# Properties predicted by machine learning for known or invented materials (not simulated directly)

Compound	Space group	Theory	Remark	Result
Mn3V12Bi	P-43m	ML-r2SCAN meta-GGA	-	estimated band gap 0.00 eV
B2La3	P-31m	ML-DFT (PBEsol)	-	bulk modulus B_0 34.3 GPa
Au2BaTe2	Fmmm	ML-r²SCAN+rVV10	-	m_e* 0.34 m0
TlAlCr2O8	C2/m	ML-r2SCAN meta-GGA	without LO-TO splitting	top zone-centre optical mode 1043 cm^-1
Sn6GeO8	F-43m	ML-r²SCANh	-	ε_∞ 4.86
Ga3W/amorphous HfO2	-	ML-r2SCAN meta-GGA	a learned potential made the glass; this method failed a lab check	gate electrode EWF 3.90 eV
P42/m PdS(001) on P63/mmc CuScO2(10-10)	-	ML-r²SCAN+rVV10 with HSE06 band edges	-	valence-band edge of PdS above that of CuScO2 0.33 eV
NdNiO3	P422	ML-r²SCAN+U	-	average linear thermal expansion coefficient at 300 K 9.3 ×10⁻⁶ K⁻¹